Estimates, from a fitted model

# ML-estimated bulk modulus [GPa]; ML-estimated volume per atom V₀ [Å³]
SbZn2O5 is 150 11.6
Ti3Si0.62Ge0.38C2 [P63/mmc, no. 194] is 174 12.1
Tb2Zr2Se7 is 68 24
TaOCl2.4I0.6 is 19.8 25
Na2TeBr2Cl4 is 16.2 29
CoRhSb4 [Pnnm, no. 58] is 114 21
LaBiS3 is 60 25
V0.15Nb2.85Sn0.92 [Pm-3n, no. 223] is 164 18.3